Predictions of a model fitted to DFT for known or invented materials

According to an ML model of a dielectric-dependent hybrid+SOC, the β-Al1.5Ga0.5O3/β-Al0.75In0.5Ga0.75O3 interface grown on β-Ga2O3(001) (remark: this method failed a lab check) has a conduction-band edge of the second layer above that of the first layer of -1.21 eV.
According to ML-r²SCAN+rVV10, Pb(111) on a fluorite-type CaF2(110) substrate (remark: this method failed a lab check) has a separation work of 0.33 J/m2.